Estimates, from a fitted model

Each compound, then its ML-estimated C_11 [GPa]
WYbSBr₇ is 22.8
Cs₀.₃Rb₀.₇ is 3.60
Ti₀.₂Ir₀.₈O₂ is 397
Ir₀.₂₅Cu₀.₇₅ is 235
NbMnTa is 314
SrMn₁.₇₅Cr₀.₂₅BiO₆ is 176
Xe₀.₉₄Rb₀.₀₆ is 6.3